# A fitted model's guesses for real and hypothetical materials (not calculations)

According to ML-r²SCAN+U, SrMn(AsO$_4$)$_2$ (C2/m, No. 12) has a m$_e$* of 13.5 m0.